Machine-learning estimates for materials that may not exist (not calculations)

[ML-r2SCAN+rVV10] monoclinic K3NbSn2Te6 (C2/m): hole density of states mass = 1.20 m_e
[ML-DFT (r2SCAN)] K2SrMg4Sc2F18 (R-3): distance to the next valence band = 0.001 eV
[ML-DFT (r2SCAN)] orthorhombic Co3Cl (Pmmn): interband ε2 (0.5 eV) = 27.4
[ML-DFT (r2SCAN)] La3Ir8Pt (R-3m): resistivity times mean free path along best axis = 15.3 ×10⁻¹⁶ Ω m²
[ML-r2SCAN+U] hexagonal Mg2NiNb2Te8 (P63/m), T = 300 K: heat capacity weighted anharmonic linewidth percent of frequency = 2.00
[ML-r2SCAN+U] MnGa(GeO3)2 (P-1): Young's modulus = 146 GPa
[ML-r2SCAN+rVV10] rhombohedral Na2Cs2CdSb2 (R-3m): electron mass (along c) = 0.224 m_e
[ML-DFT (r2SCAN)] orthorhombic I9Te2S4 (Pmmm): volume = 38.7 Å³ per atom
[ML-r2SCAN+rVV10 and r2SCAN] tetragonal KLaGeS4 (I-4): largest longitudinal d = 17.6 pC/N
[ML-DFT (r2SCAN)] orthorhombic SrZnPdAg (Cmmm): states at the Fermi level = 0.389 per eV per atom
[ML-r2SCAN+rVV10 shifted to the HSE06 gap] trigonal NaTlTcCl6 (P-31c): onset of direct absorption at 10 per μm = 2.90 eV
[ML-DFT (r2SCAN)] monoclinic CsSc(TeO4)2 (P2/c): elastic constant (C13) = 43 GPa
[ML-r2SCAN+rVV10] trigonal Tm2Sc3SbS7 (P-3m1): daylight through a 10 nm film = 68.2 %
[ML-DFT (r2SCAN)] wurtzite-derived CdGeN2, T = 300 K: lattice thermal conductivity in 100 nm grains = 7.4 W/(m K)
[ML-r2SCAN+rVV10 shifted to the HSE06 gap] triclinic C16H10N2O3 (P-1): birefringence at long wavelengths = 0.58
[ML-r2SCAN with spin–orbit coupling] Rb3NaMg16Sb12 (I-4): r2SCAN gap with the coupling = 1.18 eV